These calculated values have been blurred a little, so none is exact

At the approximate HSE06 level, Mg at a site normally held by Ti directly beside the O vacancy in rutile TiO2 (space group P42/mnm) (remark: sensitive to the host's soft mode) shows a thermodynamic 0/-1 level above the valence band of 2.96 eV.